Estimated by a model fitted to DFT

When the Cu_Ga-Hf_Ga complex in β-Ga2O3 is calculated with ML-HSE06, the charge-neutral pair binding energy is 3.03 eV.
We ran ML-predicted HSE06 on a complex of substitutional fluorine on the oxygen site and a vanadium interstitial in o-HfO2 (space group Pca2_1, no. 29) and found that its binding energy (positive if they attract) (F_O(-1) + vanadium_i(-2) → F_O–vanadium_i(-3)) is 0.85 eV.